These calculated values have been blurred a little, so none is exact

{"formula": "4H-SiC", "sg": "P63mc", "case": "B on C's site next to O on C's site", "xc": "approximate HSE06", "binding energy associated with B_C(-1) + O_C(+2) → B_C–O_C(+1) [eV]": 1.21}
{"formula": "monoclinic ZrO2", "case": "Al substituting for Zr next to substitutional Sr on the Zr sublattice", "xc": "approximate HSE06", "remark": "the host may rearrange around Al_Zr–Sr_Zr(-1); the host may rearrange around Sr_Zr(0)", "energy lowering upon pairing, Al_Zr(-1) + Sr_Zr(0) → Al_Zr–Sr_Zr(-1) [eV]": 1.09}
{"formula": "monoclinic HfO2", "case": "Y in place of one Hf atom beside substitutional Ba on the Hf sublattice", "xc": "approximate HSE06", "remark": "the host may rearrange around Ba_Hf–Y_Hf(+2); the host may rearrange around Ba_Hf(+1); a lower state of Ba_Hf(+1) may be missing; the host may rearrange around Y_Hf(+1)", "charge-conserving binding energy for Ba_Hf(+1) + Y_Hf(+1) → Ba_Hf–Y_Hf(+2) [eV]": 0.02}
{"formula": "diamond cubic Si", "case": "In on Si's site next to Te on Si's site", "xc": "approximate HSE06", "ε(+1/0) − E_V [eV]": 1.13}
{"formula": "low quartz (SiO2)", "case": "Mg on Si's site next to Zr on Si's site", "xc": "approximate HSE06", "remark": "Mg_Si–Zr_Si(0) has rearranged away from the named sites; the host may rearrange around Mg_Si–Zr_Si(0); the host may rearrange around Mg_Si(0)", "neutral-state association energy [eV]": 2.59}
{"formula": "wurtzite AlN", "case": "vacant Al site next to Y occupying one Al site", "xc": "approximate HSE06", "remark": "Y_Al–v_Al can rearrange into a lower defect", "position of the 0/-1 level above the VBM [eV]": 1.51}
{"formula": "Hf0.5Zr0.5O2 in hafnia's polar orthorhombic form, with Hf and Zr in alternate (001) planes", "case": "substitutional Ta on the Hf sublattice beside substitutional Ga on the Hf sublattice", "xc": "approximate HSE06", "remark": "some electrons of Ga_Hf–Ta_Hf(-5) may be the host's own; Ga_Hf–Ta_Hf(-5) may not be converged; the host may rearrange around Ga_Hf–Ta_Hf(-5); some electrons of Ta_Hf(-3) may be the host's own", "binding energy (positive if they attract) (Ga_Hf(-2) + Ta_Hf(-3) → Ga_Hf–Ta_Hf(-5)) [eV]": -0.03}
{"formula": "α-Al2O3", "case": "interstitially diffusing He in the 0 charge state", "xc": "approximate r2SCAN", "migration barrier (in all three dimensions) [eV]": 2.52}
{"formula": "rock-salt MgO", "case": "Al on Mg's site next to Li on Mg's site", "xc": "approximate HSE06", "binding energy (positive if they attract) (Fermi level at mid-gap) [eV]": 0.44}
{"formula": "beta-Ga2O3", "case": "S at a site normally held by O paired with the Be-on-Ga substitution at nearest-neighbour distance", "xc": "approximate HSE06", "binding energy at E_F = the conduction band's bottom [eV]": 0.47}
{"formula": "wurtzite GaN", "case": "C on N's site next to F on N's site", "xc": "approximate HSE06", "transition level below conduction band (+2/+1) [eV]": 3.28}
{"formula": "diamond", "case": "interstitially diffusing Ge in the +2 charge state", "xc": "approximate r2SCAN", "activation energy for migration (in all three dimensions) [eV]": 5.3}